Sc [Im-3m, cubic], Ru at infinite dilution / ML-r2SCAN / solution energy referenced to the solute's elemental chemical potential: -0.7 eV
Ir [Fm-3m, cubic], Y at infinite dilution / ML-r2SCAN / solution energy referenced to the solute's elemental chemical potential: -0.7 eV
Al, Cu at infinite dilution / ML-r2SCAN / solution energy referenced to the solute's elemental chemical potential: -0.1 eV
Zr [P63/mmc, hexagonal], Y at infinite dilution / ML-r2SCAN / solution energy referenced to the solute's elemental chemical potential: 0.4 eV
Pd, Ag at infinite dilution / ML-r2SCAN / solution energy referenced to the solute's elemental chemical potential: 0.0 eV
Nb [P63/mmc, hexagonal], Zn at infinite dilution / ML-r2SCAN / solution energy referenced to the solute's elemental chemical potential: -0.1 eV
Ga [P63/mmc], dilute Bi solute / ML-r2SCAN / solution energy referenced to the solute's elemental chemical potential: 1.1 eV
Hf [P63/mmc, hexagonal], Si at infinite dilution / ML-r2SCAN / solution energy referenced to the solute's elemental chemical potential: -0.6 eV
Cr [Im-3m], dilute Al solute / ML-r2SCAN / solution energy referenced to the solute's elemental chemical potential: -0.4 eV
Pt [Fm-3m], dilute Ni solute / ML-r2SCAN / solution energy referenced to the solute's elemental chemical potential: -0.4 eV
As [R-3m, rhombohedral], Al at infinite dilution / ML-r2SCAN+rVV10 / solution energy referenced to the solute's elemental chemical potential: 0.1 eV
body-centered cubic Zn, La at infinite dilution / ML-r2SCAN / solution energy referenced to the solute's elemental chemical potential: 0.1 eV
hexagonal close-packed Mo, dilute F_Mo / ML-r2SCAN+rVV10 / solution energy referenced to the solute's elemental chemical potential: 1.2 eV
omega-phase Ti, Hf at infinite dilution / ML-r2SCAN / solution energy referenced to the solute's elemental chemical potential: 0.2 eV